Machine-learning estimates, not calculations

crystal; space group; system; theory; complex binding energy for Fermi level at the host's own trapped hole's level (positive = bound) [eV]
monoclinic HfO2; P21/c; Fe on Hf's site next to Sc on Hf's site; surrogate HSE; 0.17